Estimated by a model fitted to DFT

ML-predicted HSE gives vanadium (V, which isn't a vacancy) on Si's site next to Zn on C's site in 4H-SiC [P63mc] an association energy for p-type limit, EF = Ev (> 0 is attractive) of 0.71 eV.